# A fitted model's guesses (not simulated directly)

formula, symmetry, method, CBM effective mass [m_0]
PbGeS₃, P2₁/c, ML-r2SCAN+rVV10, 0.81